Machine-learning estimates, not calculations

Task: estimate the ML-estimated r2SCAN+rVV10 result for NbTe$_4$ (110) on top of NbIr (100).
Answer: work of separation W$_{sep}$ 2.5 J m-2

Task: estimate the ML-estimated r2SCAN+rVV10 result for Ta (100) on top of ZnSiN$_2$ (010) (remark: this method failed a lab check: work of separation).
Answer: work of separation W$_{sep}$ 3.1 J m-2

Task: estimate the ML-estimated r2SCAN+rVV10 result for PtAl (111) on top of NdB$_6$ (111).
Answer: work of separation W$_{sep}$ 2.4 J m-2

Q: What does ML-estimated r2SCAN+rVV10 give for NiB (010) on top of Ba$_2$BiSbO$_6$ (11-20) (remark: this method failed a lab check: work of separation)?
A: The work of separation W$_{sep}$ is 1.2 J m-2.

Task: estimate the ML-estimated r2SCAN+rVV10 result for LaH$_2$ (110) on top of PtSn (10-10).
Answer: work of separation W$_{sep}$ 2.1 J m-2

Task: estimate the ML-estimated r2SCAN+rVV10 result for P63/mmc PtSn(10-10) on Fd-3m LaRh2(100).
Answer: work of separation W$_{sep}$ 3 J m-2

Q: What does ML-estimated r2SCAN+rVV10 give for Mo (110) on top of KO (111) (remark: this method failed a lab check: work of separation)?
A: The work of separation W$_{sep}$ is 0.5 J m-2.

Task: estimate the ML-estimated r2SCAN+rVV10 result for NdTe (100) on top of HfB$_{12}$ (111).
Answer: work of separation W$_{sep}$ 2.3 J m-2

Task: estimate the ML-estimated r2SCAN+rVV10 result for LiZn (111) on top of CaZnF$_4$ (112) (remark: this method failed a lab check: work of separation).
Answer: work of separation W$_{sep}$ 1.1 J m-2

Task: estimate the ML-estimated r2SCAN+rVV10 result for V$_3$B$_2$ (100) on top of Pt$_2$B (0001).
Answer: work of separation W$_{sep}$ 4.7 J m-2

Q: What does ML-estimated r2SCAN+rVV10 give for Ni$_3$C (11-23) on top of RbNdS$_2$ (10-14) (remark: this method failed a lab check: work of separation)?
A: The work of separation W$_{sep}$ is 1.3 J m-2.

Q: What does ML-estimated r2SCAN+rVV10 give for AlAs (100) on top of TiS$_2$ (0001)?
A: The work of separation W$_{sep}$ is 0.7 J m-2.

Task: estimate the ML-estimated r2SCAN+rVV10 result for Fm-3m Cs2TeBr6(100) on Fm-3m YN(100).
Answer: work of separation W$_{sep}$ 0.2 J m-2

Task: estimate the ML-estimated r2SCAN+rVV10 result for P63/mmc Co(10-10) on P3121 IrGe4(0001).
Answer: work of separation W$_{sep}$ 3.1 J m-2

Task: estimate the ML-estimated r2SCAN+rVV10 result for BeSe (110) on top of K$_2$PdCl$_4$ (100).
Answer: work of separation W$_{sep}$ 0.1 J m-2

Q: What does ML-estimated r2SCAN+rVV10 give for LiTl (111) on top of AuZn (100)?
A: The work of separation W$_{sep}$ is 1.9 J m-2.

Q: What does ML-estimated r2SCAN+rVV10 give for Pm-3m TbHg(100) on F-43m InAs(110) (remark: this method failed a lab check: work of separation)?
A: The work of separation W$_{sep}$ is 2.3 J m-2.

Q: What does ML-estimated r2SCAN+rVV10 give for TiGa$_3$ (001) on top of Nb$_3$Au (100)?
A: The work of separation W$_{sep}$ is 3.8 J m-2.

Q: What does ML-estimated r2SCAN+rVV10 give for FeRh (100) on top of Ni$_3$Ge (110)?
A: The work of separation W$_{sep}$ is 4.5 J m-2.

Task: estimate the ML-estimated r2SCAN+rVV10 result for MoC (10-11) on top of TbMg (100).
Answer: work of separation W$_{sep}$ 3.4 J m-2

Q: What does ML-estimated r2SCAN+rVV10 give for Ru$_5$Si$_3$ (010) on top of Ta$_2$C (01-11)?
A: The work of separation W$_{sep}$ is 4.1 J m-2.

Task: estimate the ML-estimated r2SCAN+rVV10 result for Ir (001)/YAlO$_3$ (001) (remark: this method failed a lab check: a work of adhesion's change between two substrates).
Answer: work of separation W$_{sep}$ 1.9 J m-2

Q: What does ML-estimated r2SCAN+rVV10 give for ZrSi$_2$ (001) on top of NaMgF$_3$ (001) (remark: this method failed a lab check: work of separation)?
A: The work of separation W$_{sep}$ is 0.6 J m-2.

Task: estimate the ML-estimated r2SCAN+rVV10 result for Nb(110) on KTaO3(110) (cubic perovskite structure) (remark: this method failed a lab check: a work of adhesion's change between two substrates).
Answer: work of separation W$_{sep}$ 1.8 J m-2

Q: What does ML-estimated r2SCAN+rVV10 give for SnO (001) on top of Ba$_2$CaWO$_6$ (001)?
A: The work of separation W$_{sep}$ is 0.4 J m-2.

Task: estimate the ML-estimated r2SCAN+rVV10 result for TbZn (110) on top of TaC (100).
Answer: work of separation W$_{sep}$ 2.4 J m-2

Task: estimate the ML-estimated r2SCAN+rVV10 result for P63/mmc TaS2(0001) on Pm-3m NbO(100).
Answer: work of separation W$_{sep}$ 2.7 J m-2

Q: What does ML-estimated r2SCAN+rVV10 give for Au(111) on Ta2C(01−12) (anti-CdI2 structure) (remark: this method has passed no lab check, and failed one on pairs that react)?
A: The work of separation W$_{sep}$ is 3.4 J m-2.

Q: What does ML-estimated r2SCAN+rVV10 give for R-3m CuRhO2(10-11) on F-43m TiCoSb(100)?
A: The work of separation W$_{sep}$ is 2.7 J m-2.

Task: estimate the ML-estimated r2SCAN+rVV10 result for YB$_2$ (10-11) on top of CuSe$_2$ (010).
Answer: work of separation W$_{sep}$ 2.4 J m-2

Q: What does ML-estimated r2SCAN+rVV10 give for Be (0001)/Sr-terminated SrHfO$_3$ (010) (remark: this method failed a lab check: a work of adhesion's change between two substrates)?
A: The work of separation W$_{sep}$ is 1 J m-2.

Task: estimate the ML-estimated r2SCAN+rVV10 result for P6/mmm ThNi2(10-11) on Fm-3m Rb2S(110) (remark: this method failed a lab check: work of separation).
Answer: work of separation W$_{sep}$ 0.8 J m-2